Estimated by a model fitted to DFT

At the ML-r2SCAN+rVV10 level, c-BN(110) with a cubic ZnSe(110) overlayer shows a W_sep of 0.29 J/m^2. At the ML-r2SCAN+rVV10 level, GaSe(0001) (P6₃/mmc) with a TiO₂(101) (I4₁/amd) overlayer shows a W_sep of 0.26 J/m^2. At the ML-r2SCAN+rVV10 level, cubic Ge(100) with a tetragonal TiAlN₂(001) [rock salt (100)] overlayer (remark: this method failed a lab check: work of separation) shows a W_sep of 2.14 J/m^2. According to ML-r2SCAN+rVV10, tetragonal Ir₃Si(101) with an orthorhombic Cu₃Sn(100) overlayer has a W_sep of 3.55 J/m^2. At the ML-r2SCAN+rVV10 level, orthorhombic ZnSb(010) with a cubic YPt₃(100) overlayer (remark: this method failed a lab check: work of separation) shows a W_sep of 2.75 J/m^2. At the ML-r2SCAN+rVV10 level, hexagonal BN(0001) with a hexagonal GaN(101̄0) overlayer shows a W_sep of 0.39 J/m^2. At the ML-r2SCAN+rVV10 level, cubic Cu₃TaSe₄(100) with a tetragonal Cu₂CdSnS₄(001) overlayer shows a W_sep of 0.68 J/m^2. At the ML-r2SCAN+rVV10 level, monoclinic Nb₂O₅(100) with a tetragonal SrCu₂O₂(100) overlayer shows a W_sep of 1.56 J/m^2. At the ML-r2SCAN+rVV10 level, cubic Pd₃Sn(100) with a η′-Cu₆Sn₅(100) overlayer shows a W_sep of 2.98 J/m^2. According to ML-r2SCAN+rVV10, Pm-3m NdZn(111) on P4/nmm SnO(001) (remark: this method failed a lab check: work of separation) has a W_sep of 1.3 J/m^2. At the ML-r2SCAN+rVV10 level, cubic LaMg₂(100) with a NaCl-type ThGe(100) overlayer shows a W_sep of 1.71 J/m^2. According to ML-r2SCAN+rVV10, tetragonal Y₂BiO₂(103) with a bcc V(100) overlayer has a W_sep of 2.19 J/m^2. At the ML-r2SCAN+rVV10 level, Pn-3m Ag2O(110) on Fm-3m HgF2(110) shows a W_sep of 1.1 J/m^2. According to ML-r2SCAN+rVV10, P63/mmc Sr(10-11) on R-3m RbNdSe2(10-11) (remark: this method failed a lab check: work of separation) has a W_sep of 0.74 J/m^2. According to ML-r2SCAN+rVV10, tetragonal InGaSb₂(100) [zincblende (110)] with a tetragonal Nb₅Te₄(100) overlayer (remark: this method failed a lab check: work of separation) has a W_sep of 0.27 J/m^2. According to ML-r2SCAN+rVV10, trigonal BaMg₂P₂(0001) with an α-Ga(001) overlayer (remark: this method failed a lab check: work of separation) has a W_sep of 1.27 J/m^2. At the ML-r2SCAN+rVV10 level, tetragonal Hf₃Ge₂(100) with a hexagonal Ru₂B₃(101̄2) overlayer shows a W_sep of 4.73 J/m^2. At the ML-r2SCAN+rVV10 level, rhombohedral Ti₅Al₂C₃(0001) with a hexagonal PdTe(0001) overlayer shows a W_sep of 3.64 J/m^2. According to ML-r2SCAN+rVV10, Ga(010) on top of MgO(001) (remark: this method failed a lab check: a work of adhesion's change between two substrates) has a W_sep of 0.42 J/m^2. According to ML-r2SCAN+rVV10, cubic Li₂Se(111) with a hexagonal Dy(0001) overlayer (remark: this method failed a lab check: work of separation) has a W_sep of 0.8 J/m^2. According to ML-r2SCAN+rVV10, P6/mmm TaB2(0001) on P63/mmc Tc(10-10) has a W_sep of 5.52 J/m^2. According to ML-r2SCAN+rVV10, monoclinic HgCdO₂(111̄) with an orthorhombic ZrPtGe(101) overlayer (remark: this method failed a lab check: work of separation) has a W_sep of 2.82 J/m^2. According to ML-r2SCAN+rVV10, antiperovskite Ti₃InN(111) with a bcc Na(111) overlayer has a W_sep of 1.16 J/m^2. At the ML-r2SCAN+rVV10 level, trigonal Ge₂Sb₂Te₅(0001) with a C49 ZrSi₂(001) overlayer (remark: this method failed a lab check: work of separation) shows a W_sep of 0.7 J/m^2. At the ML-r2SCAN+rVV10 level, monoclinic LuTaO₄(010) with a fcc Ag(100) overlayer (remark: this method failed a lab check: work of separation) shows a W_sep of 0.58 J/m^2. At the ML-r2SCAN+rVV10 level, cubic LaNi₂(111) with a cubic LaH₂(111) overlayer shows a W_sep of 1.4 J/m^2. According to ML-r2SCAN+rVV10, orthorhombic Nb₅B₆(010) with an orthorhombic NiSi(111) overlayer has a W_sep of 4.76 J/m^2. According to ML-r2SCAN+rVV10, orthorhombic AlGaN₂(010) [wurtzite (10-10)] with a monoclinic Co₂Al₉(011) overlayer (remark: this method failed a lab check: work of separation) has a W_sep of 2.43 J/m^2. At the ML-r2SCAN+rVV10 level, tetragonal Nb₃B₂(111) with an orthorhombic LaRh(010) overlayer shows a W_sep of 2.53 J/m^2. According to ML-r2SCAN+rVV10, tetragonal CoPt(100) with a hexagonal Zr₅Si₃(101̄0) overlayer has a W_sep of 4.67 J/m^2. According to ML-r2SCAN+rVV10, monoclinic ScAl₃N₄(010) [wurtzite (11-20)] with a cubic BaNbO₃(111) overlayer (remark: this method failed a lab check: work of separation) has a W_sep of 2.34 J/m^2. According to ML-r2SCAN+rVV10, Ibam V6Si5(011) on Pnma PtSi(101) has a W_sep of 3.29 J/m^2.